The ML-estimated formation enthalpy per atom shown by Mn1 S4 Tl6 is -0.51 eV/atom.

The ML-estimated formation enthalpy per atom shown by Co1 Ga8 Pr2 is -0.46 eV/atom.